Surrogate-model predictions (not calculations):

ML-r²SCAN+rVV10 with HSE06 band edges predicts that perovskite YScO$_{3}$(001)/trigonal Pd$_{3}$P$_{2}$S$_{8}$(0001) has a VBO (film relative to the substrate) of 0.55 eV.
ML-r²SCAN+rVV10 gives Fm-3m NbN(100) on Pna21 CdP2(100) (remark: this method failed a lab check) a work of interfacial separation of 0.95 J/m².
ML-r2SCAN meta-GGA predicts that Os3Nb on amorphous Al2O3 (remark: a learned potential made the glass; this method failed a lab check) has an eWF of 4.34 eV.
ML-r²SCAN+rVV10 gives C14H11F2N3S (P-1) a m$_{h}$* of 9.8 m₀.
ML-r2SCAN meta-GGA predicts that Co$_{2}$PtSc (Pnnm) has an enthalpy of formation of -0.51 eV atom⁻¹.
ML-r²SCAN+rVV10 with HSE06 band edges predicts that Cu$_{3}$Au(111) bonded to HfO$_{2}$(100) (polar orthorhombic hafnia structure) has a Schottky barrier height for electrons of 1.94 eV.
ML-r²SCAN+rVV10 predicts that Ca$_{2}$In$_{2}$S$_{4}$Te (P$\bar{3}$m1) has an enthalpy of formation of -1.41 eV atom⁻¹.
ML-r2SCAN meta-GGA gives Ba$_{2}$F$_{6}$OTi (010) (Cc) (from the bulk band edges) a valence band maximum below the vacuum level of 7.80 eV.
ML-HSE06+SOC gives the GaSb/In$_{0.5625}$Al$_{0.4375}$As$_{0.6875}$Sb$_{0.3125}$ interface, pseudomorphic on InAs(001) (remark: this method failed a lab check) a CBO (second layer relative to the first layer) of -0.28 eV.
ML-r2SCAN meta-GGA predicts that a neutral Ta vacancy in S$_{2}$Se$_{4}$Ta$_{3}$V (R3m) (Ta-rich) has an energy of formation of 3.44 eV.
an ML model of the study of adsorption in HSE06+D4 (starting from r²SCAN+rVV10's structures) predicts that GaMo$_{4}$Te$_{8}$ (100) (F$\bar{4}$3m) has an adsorption energy of sulfur from HSE06 with the D4 dispersion correction of 0.03 eV.
ML-DD-RSH-CAM predicts that a Bi dopant on a N site in c-boron nitride (remark: further charges may be stable) has a (−1/0) defect level above the top of the valence band of 4.50 eV.
ML-HSE06+SOC gives the MgSe$_{0.8125}$S$_{0.1875}$/In$_{0.0625}$Al$_{0.9375}$P$_{0.5625}$Sb$_{0.4375}$ interface, pseudomorphic on In$_{0.125}$Al$_{0.875}$Sb(001) (remark: this method failed a lab check) a CBO (second layer relative to the first layer) of -0.45 eV.
ML-r2SCAN meta-GGA gives AuCu$_{2}$OSc$_{4}$ (R$\bar{3}$m) an incompressibility of 114 GPa.
ML-r²SCAN, quasi-harmonic to first order predicts that CaFe$_{3}$LaO$_{7}$ (Cmm2) has an α$_{V}$/3 at room temperature (r2SCAN) of 8.7 ×10⁻⁶ K⁻¹.
ML-r²SCAN+rVV10 with HSE06 band edges predicts that an As dopant on a Se site in GeSe$_{2}$ (germanium diselenide) (Fdd2) (remark: further charges may be stable) has a (0/+1) defect level above the top of the valence band of 0.72 eV.
ML-r2SCAN meta-GGA predicts that Sc$_{3}$Si$_{4}$Y (20$\bar{2}$3) (P6$_{3}$/mmc) has a surface energy per unit area of 1.39 J/m².
ML-r²SCAN+rVV10 gives amorphous Ta73Ge27 oxide (remark: a learned potential made the glass) an E of 84 GPa.
ML-r2SCAN meta-GGA gives a single Al ↔ Nb site swap in Al$_{2}$NbTa (Pmma) (charge: 0) a formation energy of a close antisite pair of 0.75 eV.
ML-r2SCAN meta-GGA predicts that a crystalline Re$_{3}$Cr electrode on SiO$_{2}$ (remark: a learned potential made the glass; this method failed a lab check) has an eWF of 4.50 eV.
ML-r²SCAN+rVV10 with HSE06 band edges predicts that rhombohedral NdAlO$_{3}$(10$\bar{1}$4)/orthorhombic CoAsS(120) (remark: 4f levels left out) has a VBO (film relative to the substrate) of -2.37 eV.
ML-r2SCAN meta-GGA gives B$_{8}$Nd$_{2}$O$_{15}$ (P2/c) (remark: 4f levels left out) a predicted electronic band gap of 6.03 eV.
ML-r2SCAN meta-GGA gives Bi2Sb3As3O12 (Pc) an incompressibility of 21.9 GPa.
ML-r2SCAN meta-GGA gives La$_{2}$O$_{6}$ScY (001) (P2$_{1}$/c) a surface energy per unit area of 1.21 J/m².